Surrogate-model predictions

SnO (P4/nmm), C migration by the interstitial mechanism, tetragonal, charge 0; ML-HSE06; long-range migration barrier: 1.39 eV
zinc-blende GaP, Co_i-Li_i complex; surrogate HSE06 (remark: shallow levels aren't counted); transition level above valence band (+1/0): 1.75 eV
wurtzite GaN, Y-on-Ga substitution adjacent to the V_N defect; surrogate HSE06 (remark: shallow levels aren't counted); 0/-1 charge-state transition energy above the VBM: 3.1 eV
monoclinic HfO2, In_Hf-La_Hf pair; ML-estimated HSE06; neutral complex dissociation energy: 1.25 eV
hafnon, HfSiO4, I_O-N_O complex; estimated HSE06; binding energy of the neutral pair: 4.16 eV
α-quartz SiO2, single P atom replacing Si with the Li_i defect as its nearest neighbour; ML-HSE06; neutral binding energy: 3.88 eV
MgO (Fm-3m), Sb_Mg substitutional defect and Br on the O sublattice on neighbouring sites; estimated HSE06; fixed-charge binding energy (q = -2): 1.19 eV
4H-SiC, +2 state of substitutional Fe on the C sublattice diffusing with a C vacancy; ML-r2SCAN; energy barrier for diffusion (excluding formation): 5.42 eV
cubic Y2O3 (Ia-3), Ge on Y's site next to Sc on Y's site; ML-HSE06; fixed-charge binding energy (q = -3): 0.19 eV
α-Al2O3 (R-3c), Y substituting for Al adjacent to substitutional Fe on the Al site; ML-HSE06; neutral-state association energy: 0.17 eV
tetragonal SrTiO3, Zn_Sr substitutional defect as a nearest neighbour of Ba at a site normally held by Sr; ML-predicted HSE06; binding energy of the -2 complex: -0.08 eV
zinc-blende InP (F-43m), Cd on In's site next to interstitial Ni; estimated HSE06 (remark: shallow levels aren't counted); thermodynamic charge transition level (0/-1) from the valence band: 0.78 eV
rhombohedral LaAlO3, Si_La substitutional defect with Na substituting for La as its nearest neighbour; surrogate HSE06; binding energy in the neutral charge state: 5.03 eV
bixbyite In2O3 (Ia-3), nearest-neighbor pair of Zn substituting for In and an Y_In substitution; ML-estimated HSE06; binding energy in the neutral charge state: 0.16 eV
InGaAs2, diffusing Co interstitials carrying total charge 0, ordered zinc-blende; ML-estimated r2SCAN; migration barrier: 0.27 eV
zinc-blende GaAs, Fe occupying one Ga site paired with a single Y atom replacing Ga at nearest-neighbour distance; estimated HSE06; charge-neutral pair binding energy: 0.09 eV